Estimates, from a fitted model

# ML-estimated band gap [eV]; ML-estimated thermal conductivity [W/(m K)]; ML-estimated Debye temperature [K]; ML-estimated formation enthalpy [eV per atom]
CsS2O6: 7.07 1.38 180 -1.68
LiB0.75Al0.25H4: 7.15 3.53 400 -0.27
Eu2S2O: 1.66 2.09 270 -2.59
VReS4: 0.77 13.3 270 -0.78
FeBa4SbO8: 2.01 1.62 350 -2.60
Ga3Cs3Ge7Se20: 2.27 0.63 180 -0.68
Li2Ga2SiS6: 4.07 2.55 330 -1.13
Ni0.93Zn0.07Fe2O4: 2.01 8.2 540 -1.64
orthorhombic MgNb1.96Ti0.04S6 (#60): 1.19 2.26 320 -1.13
Cu4FeInO7: 1.59 4.43 380 -1.15
H3N3Na2O4Ti3 (P-1): 2.81 2.76 480 -1.77
monoclinic Al2Ag2SeS3 (#15): 3.04 0.58 250 -0.87
KNa0.8Cs0.2Te: 2.55 0.90 170 -1.17
Fe4GeO8: 2.31 6.5 560 -1.73
Bi4MgS3O8: 2.33 1.27 270 -1.43
orthorhombic Ca0.4Tb0.6MnO3.036 (#62): 1.40 2.36 530 -2.86